Estimates for ideal, clean interfaces

## film of cubic LaNi2(111) on cubic Co2FeAl(111)
estimated r2SCAN+rVV10 results
work of separation: 2.89 J/m²

## film of cubic LaS(100) on hexagonal InN(10-10)
estimated r2SCAN+rVV10 results
remark: this method failed a lab check: work of separation
work of separation: 1.66 J/m²

## film of tetragonal Mo2N(001) on orthorhombic CaSO4(010)
estimated r2SCAN+rVV10 results
remark: this method failed a lab check: work of separation
work of separation: 0.91 J/m²

## Pnma SrZnO2(100) on P63/mmc K3As(0001)
estimated r2SCAN+rVV10 results
work of separation: 1.07 J/m²

## film of tetragonal NbPd3(001) on cubic MgSc2S4(100)
estimated r2SCAN+rVV10 results
remark: this method failed a lab check: work of separation
work of separation: 1.88 J/m²

## film of orthorhombic NiSi(111) on hexagonal LiPd(10-10)
estimated r2SCAN+rVV10 results
work of separation: 3.33 J/m²

## film of orthorhombic SrSn(010) on cubic Nb3Sn(110)
estimated r2SCAN+rVV10 results
work of separation: 1.63 J/m²

## P-43m Cu3NbSe4(110) on Pnma LaFeO3(100)
estimated r2SCAN+rVV10 results
work of separation: 0.85 J/m²

## film of W(110) [Im-3m] on tetragonal ZrSiSe(001)
estimated r2SCAN+rVV10 results
work of separation: 1.81 J/m²

## P4/nmm SrTiN2(001) on P21/m ZrS3(001)
estimated r2SCAN+rVV10 results
work of separation: 0.61 J/m²

## film of orthorhombic CuSe2(010) on hexagonal Hf(0001)
estimated r2SCAN+rVV10 results
work of separation: 3.48 J/m²

## film of cubic LaMg3(111) on tetragonal TaNi2(001)
estimated r2SCAN+rVV10 results
work of separation: 3.29 J/m²

## film of cubic LuRh2(110) on rhombohedral TeO3(01-12)
estimated r2SCAN+rVV10 results
remark: this method failed a lab check: work of separation
work of separation: 4.93 J/m²

## P4/mmm FePt(101) on I-42d AgInTe2(001)
estimated r2SCAN+rVV10 results
remark: this method failed a lab check: work of separation
work of separation: 1.69 J/m²

## Fm-3m KH(110) on Fm-3m NaCl(110)
estimated r2SCAN+rVV10 results
work of separation: 0.75 J/m²

## film of monoclinic Cu2GeS3(010) on rhombohedral CaCN2(01-12)
estimated r2SCAN+rVV10 results
work of separation: 0.96 J/m²

## film of orthorhombic ZrTe5(010) on tetragonal La2O2Te(101)
estimated r2SCAN+rVV10 results
remark: this method failed a lab check: work of separation
work of separation: 0.43 J/m²

## film of monoclinic NbTe2(20-1) on rhombohedral YOF(0001)
estimated r2SCAN+rVV10 results
remark: this method failed a lab check: work of separation
work of separation: 0.38 J/m²

## film of cubic YbHg(100) on cubic BeTe(100)
estimated r2SCAN+rVV10 results
remark: this method failed a lab check: work of separation
work of separation: 1.79 J/m²

## film of hexagonal NbN(10-10) on orthorhombic CrB(111)
estimated r2SCAN+rVV10 results
work of separation: 2.55 J/m²

## film of cubic Pt(110) on rhombohedral RbLaO2(10-14)
estimated r2SCAN+rVV10 results
remark: this method failed a lab check: work of separation
work of separation: 1.6 J/m²

## film of hexagonal WC(10-10) on tetragonal Ni2B(110)
estimated r2SCAN+rVV10 results
work of separation: 5.13 J/m²

## film of cubic HoHg(110) on cubic YRh2(100)
estimated r2SCAN+rVV10 results
work of separation: 3.05 J/m²

## film of tetragonal Mo2N(001) on cubic SrMg(110)
estimated r2SCAN+rVV10 results
work of separation: 2.03 J/m²